Q: What does ML-DD-RSH-CAM give for Li_Zn in trigonal ordered Mg0.5Zn0.5O in P3m1 (remark: further charges may be stable)?
A: The E(0/−1) - E_VBM is 2.05 eV.